ML-estimated hardness [V5SiRh2] = 8 GPa
The ML-estimated low-frequency dielectric constant of ErMo2O5 is close to 17.2.
Meanwhile, the ML-estimated Debye temperature of Sc3Ir is 350 K.
As for ScH3, its ML-estimated band gap is 2.44 eV.